Estimates, from a fitted model

Columns: ML-estimated fundamental gap [eV]; ML-estimated ε_0; ML-estimated modulus of rigidity [GPa]; ML-estimated average volume per atom [Å³]
lanthanum yttrium platinum selenide La₂YPtSe₆: 0.8 22.9 32.8 24
barium cerium indium sulfide BaCe₂In₂S₈: 1.7 17.7 26.6 24
Cs₂Bi₀.₄Sb₀.₆AgBr₆: 2.1 13.5 8.9 36
CdBaSeF: 2.4 13.2 24.9 24
Fe0.7905Mn0.1395O [Fm-3m]: 1.5 20.1 52 10.3
Sr2Zr3IN5: 2.5 24.0 58 17.2
rhodium indium iodide Rh₀.₀₂In₀.₉₈I₃: 2.2 8.3 7.2 39
HSC2: 2.7 3.96 4.94 14.3
GaSb0.55As0.45: 0.77 14.8 39.3 26
RbInS1.5Se0.5: 3.0 8.7 11.7 30
rubidium chloride RbCl₃: 3.3 5.6 4.95 30
FePAgS₄: 1.8 9.6 16.2 20
cesium palladium iodide Cs₂PdI₄: 1.5 5.00 4.26 50
barium zinc magnesium selenide Ba₂Zn₀.₈Mg₀.₂Se₃: 2.8 12.8 22.7 30
Sb₂S₁.₇₁Se₁.₂₉: 1.4 81 15.4 25
CsCeGeO4: 3.3 11.6 30.9 18.0
CrPr₂I₂O₁₁: 2.7 12.6 26.9 15.0
Sr0.02Ca0.98CuP [P63/mmc]: 1.6 19.2 54 18.6
RbH₂V₃O₉: 2.7 13.1 18.1 13.3
LiB2.85Bi0.15O5: 4.7 7.9 41.8 9.7
tin bismuth sulfide SnBi₄S₇: 0.8 73 21.9 25
AsSCr: 0.71 16.0 43.7 17.4
Lu6Mn3Al2Co3S21: 1.2 13.8 33.8 20
LiNSn: 1.5 13.9 37.8 14.6